Approximate values from a learned model:

* AgInTeSe [Cc], (010) surface: ML-r²SCAN+rVV10 estimated E_g(surface) 0.43 eV
* MgGeF₅ (001) [P2₁/c]: ML-r²SCAN+U estimated E_g(surface) 4.71 eV
* Ti9Nb2GaSb7Pd2Ru12 [I-42d], (001) surface: ML-r2SCAN estimated E_g(surface) 0.12 eV
* CrSbO₂F₂ (111̄) [C2/c]: ML-r²SCAN+U estimated E_g(surface) 1.89 eV
* HfAl2O6 [C2/m], (001) surface: ML-r²SCAN+U estimated E_g(surface) 3.56 eV
* CuSiS₂ (110) [Pna2₁]: ML-r2SCAN estimated E_g(surface) 1.43 eV
* copper(II) tantalate (001) [P1̄]: ML-r2SCAN estimated E_g(surface) 1.09 eV
* BaSrVN₃ (221̄) [C2]: ML-r2SCAN estimated E_g(surface) 1.23 eV
* LiAlC (100) [F4̄3m]: ML-r2SCAN estimated E_g(surface) 0.60 eV
* SrCaTmScCu₂S₆ (101̄) [P2₁/m]: ML-r²SCAN+rVV10 (remark: 4f levels left out) estimated E_g(surface) 0.91 eV
* KPrTe₂ (100) [Fd3̄m]: ML-r²SCAN+rVV10 (remark: 4f levels left out) estimated E_g(surface) 1.38 eV
* scandium orthoniobate (011) [C2/c]: ML-r2SCAN estimated E_g(surface) 3.89 eV
* ordered Ba₁.₅Ca₀.₅Ge (010) [Ibam]: ML-r2SCAN estimated E_g(surface) 0.21 eV
* CuTi₂S₂(PS₄)₂ (011) [P2₁/c]: ML-r2SCAN estimated E_g(surface) 0.47 eV
* gadolinium orthoniobate (103) [I4₁/acd]: ML-r2SCAN estimated E_g(surface) 4.02 eV
* ordered Al₁.₅In₀.₅S₃ (010) [Cmc2₁]: ML-r²SCAN+rVV10 estimated E_g(surface) 2.14 eV
* hafnium fluoride (001) [I4/mmm]: ML-r²SCAN+U estimated E_g(surface) 6.07 eV
* neodymium oxide bromide (103) [P4/nmm]: ML-r2SCAN (remark: 4f levels left out) estimated E_g(surface) 4.30 eV
* dicalcium manganate (100) [I4/mmm]: ML-r²SCAN+U estimated E_g(surface) 0.77 eV
* Ra2ScS3F [I4mm], (103) surface: ML-r2SCAN estimated E_g(surface) 2.13 eV
* RbDy(CO₃)₂ (001) [C2/c]: ML-r2SCAN (remark: 4f levels left out) estimated E_g(surface) 4.71 eV
* BaSr₂TiO₅ (013) [Immm]: ML-r2SCAN estimated E_g(surface) 2.61 eV
* lead diphosphate (010) [P2₁/c]: ML-r2SCAN estimated E_g(surface) 4.19 eV
* SnV₄O₉ (001) [P4/n]: ML-r²SCAN+U estimated E_g(surface) 1.01 eV
* BaMo₂O₂(P₂O₇)₂ (001) [P2₁/c]: ML-r²SCAN+U estimated E_g(surface) 2.51 eV
* AlTiTaO₆ (123̄) [P1]: ML-r2SCAN estimated E_g(surface) 3.01 eV
* Al₂SiTe (101) [I4̄2d]: ML-r²SCAN+rVV10 estimated E_g(surface) 0.68 eV
* Ba₃MgV₂O₉ (0001) [P3̄m1]: ML-r2SCAN estimated E_g(surface) 1.89 eV
* Mg₂ZnSe₂S (011̄1) [P3c1]: ML-r2SCAN estimated E_g(surface) 2.75 eV
* Rb₂HfSe₃ (001) [P2₁/m]: ML-r²SCAN+rVV10 estimated E_g(surface) 1.63 eV
* Dy2CdO4 [Fd-3m], (110) surface: ML-r²SCAN+rVV10 (remark: 4f levels left out) estimated E_g(surface) 1.67 eV
* CsEuI3 [P4/mbm], (110) surface: ML-r²SCAN+rVV10 estimated E_g(surface) 1.46 eV